A fitted model's guesses (not simulated directly):

MnGe2Se3 (space group Pnma) by ML-hybrid DFT (HSE06) -> estimated energy gap 1.35 eV